Surrogate-model predictions

fluorite CaF2, nearest-neighbour pair of P occupying one F site and a single O atom replacing F
functional: ML-estimated HSE06
binding energy for O_F(-1) + P_F(-1) → O_F–P_F(-2): 0.02 eV

diamond cubic Si, P substituting for Si as a nearest neighbour of an extra Cu atom between lattice sites
functional: ML-estimated HSE06
binding energy of the pair in charge state +1: 0.05 eV

ZnTe (F-43m), Cl on Te's site next to interstitial Mn
functional: surrogate HSE06
binding energy when E_F lies at the valence band's top: -0.23 eV

tetragonal SrTiO3, As atom occupying an O site paired with substitutional Zn on the Sr sublattice
functional: ML-HSE06
energy gain upon As_O(+5) + Zn_Sr(0) → As_O–Zn_Sr(+5): 1.48 eV

wurtzite ZnO (P63mc), nearest-neighbor pair of a Te_O substitution and a tin atom occupying a zinc site
functional: ML-predicted HSE06
binding energy (positive if they attract) (Fermi level at mid-gap): 0.09 eV

zinc-blende GaAs, Mn on Ga's site next to P on Ga's site
functional: surrogate HSE06
charge-conserving binding energy for Mn_Ga(-1) + P_Ga(+2) → Mn_Ga–P_Ga(+1): 0.71 eV

2H-WSe2 (P63/mmc), P_Se-Te_Se pair
functional: ML-estimated HSE06
Fermi-level-dependent binding energy at the valence band's top: 0.05 eV

bixbyite In2O3, Na atom occupying an In site beside Cu on the In site
functional: ML-estimated HSE06
binding energy, neutral complex from neutral partners: 1.17 eV